Rough figures, taken from calculations and perturbed at random

[approximate HSE06] monoclinic HfO2, S_O substitutional defect directly beside a single O vacancy (remark: a level of S_O–v_O may be missing): +4/+2 charge-state transition energy above the VBM = 1.58 eV
[approximate HSE06] α-Al2O3 (R-3c), N on O's site next to N on O's site (remark: N_O–N_O(+4) may not be converged; the host may rearrange around N_O–N_O(+3); the host may rearrange around N_O–N_O(+4)): +4/+3 ionization level above the VBM = 0.99 eV
[approximate HSE06] monoclinic ZrO2, 1NN complex of one N atom in place of a host O atom with Sr at a site normally held by Zr: ε(-1/-3) − E_V = 2.49 eV
[approximate HSE06] 4H-SiC, vacancy of Si next to interstitial F (remark: v_Si–F_i can rearrange into a lower defect): -2/-3 level relative to the VBM = 3.09 eV